These calculated values have been blurred a little, so none is exact

At the approximate r²SCAN level, migration of the K interstitial in diamond-cubic elemental silicon (q=+1) shows a migration barrier in all three dimensions of 1.79 eV.
According to approximate r²SCAN, migration of the Pd interstitial in garnet Y3Al5O12 (q=0) has a migration barrier in all three dimensions of 0.66 eV.
At the approximate r²SCAN level, migration of the Be interstitial in 3C-carborundum (q=+2) shows a migration barrier in all three dimensions of 2.76 eV.
According to approximate r²SCAN, migration of the Ga interstitial in zinc-blende boron nitride (q=+1) has a migration barrier in all three dimensions of 5.47 eV.
According to approximate HSE06, the Ti-La pair (Ti(Zr)–La(Zr)) in monoclinic zirconium(IV) oxide (P2_1/c, #14) (remark: the host may rearrange around La_Zr–Ti_Zr(+1)) has an E_bind (isolated defects minus complex) for La(Zr)⁰ + Ti(Zr)⁺¹ ⇌ (La(Zr)–Ti(Zr))⁺¹ of 0.62 eV.
According to approximate HSE06, Ga incorporated on the In sublattice (Ga(In)) in cubic diindium trioxide has a (0/+1) thermodynamic transition level below the conduction band edge of 2.55 eV.
At the approximate HSE06 level, the vacancy-Zn pair (V(Ga)–Zn(Ga)) in β-gallium sesquioxide (C2/m, #12) (remark: Zn_Ga–v_Ga(-3) may not be converged; Zn_Ga–v_Ga can rearrange into a lower defect; the host may rearrange around v_Ga(-2); v_Ga can rearrange into a lower defect) shows an E_bind (isolated defects minus complex) for Zn(Ga)⁻¹ + V(Ga)⁻² ⇌ (Zn(Ga)–V(Ga))⁻³ of -0.6 eV.
At the approximate HSE06 level, C incorporated on the Al sublattice (C(Al)) in alpha-aluminum(III) oxide (R-3c, #167) shows a (0/+1) thermodynamic transition level above the valence band edge of 4.61 eV.
According to approximate HSE06, the O-Na pair (O(F)–Na(Ca)) in cubic calcium difluoride (remark: the host may rearrange around Na_Ca–O_F(+1)) has a (+1/+2) thermodynamic transition level above the valence band edge of 0.8 eV.
According to approximate HSE06, C on O's site next to Ti on Hf's site in monoclinic HfO2 (P21/c) has a (−2/+2) thermodynamic transition level above the valence band edge of 3.26 eV.
At the approximate HSE06 level, Al on Zr's site next to Ga on Hf's site in HfZrO4 (Pc) (an ordered alloy) (remark: the host may rearrange around Al_Zr–Ga_Hf(+1); the host may rearrange around Al_Zr–Ga_Hf(0)) shows a (0/+1) thermodynamic transition level above the valence band edge of 0.9 eV.
At the approximate HSE06 level, the Ga-Ca pair (Ga(Al)–Ca(Al)) in wurtzite aluminium nitride shows a (0/+1) thermodynamic transition level above the valence band edge of 0.63 eV.
At the approximate HSE06 level, the Y-Na pair (Y(Sn)–Na(Sn)) in α-tin(II) oxide shows an E_bind (isolated defects minus complex) for neutral pair from neutral constituents of 0.8 eV.
According to approximate HSE06, the O-Al pair (O(i)–Al(La)) in hexagonal lanthanum sesquioxide has a (0/+1) thermodynamic transition level below the conduction band edge of 4.82 eV.
At the approximate r²SCAN level, migration of the F interstitial in zircon-type ZrSiO4 (q=-1) shows an energy barrier for migration along [0 0 1] of 0.12 eV.
According to approximate HSE06, migration of the Au interstitial in ordered zinc-blende SiGe (q=+1) has a migration barrier in all three dimensions of 0.19 eV.
At the approximate HSE06 level, migration of the Be interstitial in zinc-blende indium monophosphide (q=+2) shows a migration barrier in all three dimensions of 1.01 eV.
According to approximate HSE06, migration of the Ti interstitial in cuprite red copper oxide (q=+2) (remark: At the lowest form or the saddle a carrier is only weakly bound, and spreads over much of the supercell; The lowest form's or the saddle's largest moves, in the smaller cell and then in HSE06, add up to over 0.8 Å, so HSE06's value is less sure; At the highest saddle the closed shell isn't the lowest electronic state) has a migration barrier in all three dimensions of 1.38 eV.
According to approximate HSE06, the Y-F pair (Y(Ge)–F(O)) in α-quartz germanium(IV) oxide (remark: the host may rearrange around F_O–Y_Ge(+2); Y_Ge can rearrange into a lower defect; the host may rearrange around Y_Ge(+2); a lower state of Y_Ge(+2) may be missing) has an E_bind (isolated defects minus complex) for Fermi level at the host's own trapped hole's level of 0.13 eV.
According to approximate HSE06, the Si-Al pair (Si(Ga)–Al(Zn)) in indium gallium zinc oxide (P2/m, #10) (an ordered alloy) has an E_bind (isolated defects minus complex) for neutral pair from neutral constituents of 0.25 eV.
According to approximate HSE06, Al on Si's site next to Al on Si's site in HfSiO4 (I41/amd) (remark: the host may rearrange around Al_Si–Al_Si(+2)) has an E_bind (isolated defects minus complex) for Al(Si)⁺¹ + Al(Si)⁺¹ ⇌ (Al(Si)–Al(Si))⁺² of 1.21 eV.
At the approximate HSE06 level, Al on Ti's site next to La on Sr's site in tetragonal SrTiO3 (I4/mcm) (remark: sensitive to the host's soft mode; the perfect host can distort, which the reference lacks) shows an E_bind (isolated defects minus complex) for Al(Ti)⁺¹ + La(Sr)⁺¹ ⇌ (Al(Ti)–La(Sr))⁺² of -0.15 eV.
At the approximate r²SCAN level, Sn migration by the vacancy mechanism in GaN (P63mc) (wurtzite, on Ga's site, paired with a vacancy of Ga, charge -2) shows a (0 0 1) in-plane migration barrier of 2.16 eV.
According to approximate HSE06, the Mg-Al pair (Mg(Ti)–Al(Ti)) in rutile titanium(IV) oxide (remark: sensitive to the host's soft mode) has an E_bind (isolated defects minus complex) for Al(Ti)⁰ + Mg(Ti)⁰ ⇌ (Al(Ti)–Mg(Ti))⁰ of 0.55 eV.
According to approximate r²SCAN, migration of the Co interstitial in bulk 2H-tungsten(IV) selenide (q=+1, unpaired electrons: 2) has a (0 0 1) in-plane migration barrier of 0.83 eV.
According to approximate HSE06, migration of the vanadium interstitial in zinc-blende boron monoarsenide (q=0, unpaired electrons: 1) (remark: If the spin changes on the way, to 3 unpaired electrons, the barrier in r2SCAN could be as low as 2.75 eV; If the spin changes on the way, to 3 unpaired electrons, the barrier in HSE06 could be as low as 2.60 eV) has a migration barrier in all three dimensions of 3.21 eV.
According to approximate HSE06, a vacancy of N next to a vacancy of Si in β-Si3N4 (P63/m) has a (−3/−1) thermodynamic transition level above the valence band edge of 2.08 eV.
At the approximate HSE06 level, the O-C pair (O(S)–C(S)) in 2H-tungsten(IV) sulfide (P6_3/mmc, #194) (remark: C_S–O_S(0) has its parts in two layers) shows an E_bind (isolated defects minus complex) for EF at the VBM of 0.14 eV.
According to approximate HSE06, the Si-Ag pair (Si(Zn)–Ag(Zn)) in wurtzite zinc monoxide has an E_bind (isolated defects minus complex) for Ag(Zn)⁰ + Si(Zn)⁺² ⇌ (Ag(Zn)–Si(Zn))⁺² of 0.28 eV.
According to approximate HSE06, an Al-site vacancy (V(Al)) in rhombohedral lanthanum aluminium oxide (remark: the host may rearrange around v_Al(+2); the host may rearrange around v_Al(+1); a lower state of v_Al(+2) may be missing) has a (+1/+2) thermodynamic transition level above the valence band edge of 0.52 eV.
At the approximate HSE06 level, the Sn-Al pair (Sn(Ge)–Al(Ge)) in diamond-cubic germanium (Fd-3m, #227) shows an E_bind (isolated defects minus complex) for neutral pair from neutral constituents of -0.33 eV.
At the approximate HSE06 level, Ga migration by the interstitial mechanism in ZnTe (F-43m) (zinc-blende, charge +1) shows a migration barrier in all three dimensions of 1.1 eV.